# Estimates from a network trained on simulations for real and hypothetical materials

[ML-r2SCAN+rVV10] rhombohedral NaNdS2 in R-3m, No. 166: modulus of rigidity (G) = 30.3 GPa
[ML-r2SCAN] film of Cd3Ga on a-ZrO2 (remark: a learned potential made the glass; this method failed a lab check): effective work function (EWF) = 3.89 eV
[ML-r2SCAN with HSE06 band edges] cubic IrSbTe in P213, No. 198, Zn_Te, in the growth limit that most favours this defect (remark: further charges may be stable): defect formation energy at mid-gap = 2.42 eV
[ML-r2SCAN] film of crystalline YZrC2 on a-Al2O3, with 2 O/nm² at the interface (remark: a learned potential made the glass): unrelaxed work of separation = 3.40 J/m²
[ML-r2SCAN] rhombohedral AuGaS2 in R-3m, No. 166: static dielectric constant κ = 12.2
[ML-r2SCAN] orthorhombic Sr12Ir3Rh in Cmcm, No. 63: plasma energy ħω_p = 1.94 eV
[ML-r2SCAN] tetragonal Pt4Se in P-421c, No. 114: bulk resistivity at room temperature = 59 μΩ·cm
[ML-r2SCAN] rhombohedral Ca2Pd3As(20-25) slab in R-3m, No. 166: E_vac − E_F = 3.11 eV
[ML-r2SCAN+rVV10] double-layer LiAsH2O2 (remark: this method failed a lab check): work of separation W_sep = 0.193 J/m²
[ML-r2SCAN] Ti4SnBiN2 in P-6m2: formation enthalpy = -1.05 eV atom⁻¹
[ML-r2SCAN] monoclinic La2ZrO5(010) slab in P21/c, No. 14: E_vac − E_VBM = 5.70 eV
[ML-r2SCAN+rVV10] amorphous Pb21Se42S23In14 (remark: a learned potential made the glass): Young's modulus (Y) = 24.6 GPa